Estimated by a model fitted to DFT

Crystal, Symmetry, System, Theory, Result
bixbyite In2O3, -, defect pair of substitutional Sb on the In site and substitutional Te on the O site, estimated hybrid DFT (HSE06), binding energy (positive if they attract) (Fermi level at mid-gap) 0.15 eV
baddeleyite-type HfO2, -, defect pair of substitutional Nb on the Hf site and substitutional Ni on the Hf site, ML-predicted hybrid DFT (HSE06), binding energy (positive if they attract) (Nb_Hf(-1) + Ni_Hf(-3) → Nb_Hf–Ni_Hf(-4)) -0.39 eV
InGaZnO4, P2/m, "defect pair of substitutional Ca on the Ga site and N at an interstitial site, modeled as an ordered alloy", ML-predicted hybrid DFT (HSE06), binding energy (positive if they attract) (Ca_Ga(-1) + N_i(+2) → Ca_Ga–N_i(+1)) 1.19 eV
monoclinic ZrO2, P21/c, Ag on Zr's site next to Ba on Zr's site, ML-estimated hybrid DFT (HSE06), binding energy (positive if they attract) (between neutral defects) 1.37 eV
rutile TiO2, P42/mnm, K on Ti's site next to a vacancy of O, ML-estimated hybrid DFT (HSE06), binding energy (positive if they attract) (Fermi level at the host's own trapped hole's level) 0.84 eV
diamond cubic Si, Fd-3m, defect pair of Cl at an interstitial site and Cu at an interstitial site, ML-predicted hybrid DFT (HSE06), binding energy (positive if they attract) (Fermi level at mid-gap) 0.05 eV
wurtzite AlN, P63mc, Mg on Al's site next to interstitial Cl, estimated hybrid DFT (HSE06), binding energy (positive if they attract) (Mg_Al(0) + Cl_i(+1) → Mg_Al–Cl_i(+1)) 0.78 eV
α-quartz SiO2, -, defect pair of substitutional Nb on the Si site and Cu at an interstitial site, ML-estimated hybrid DFT (HSE06), binding energy (positive if they attract) (Fermi level at the conduction band's bottom) 0.29 eV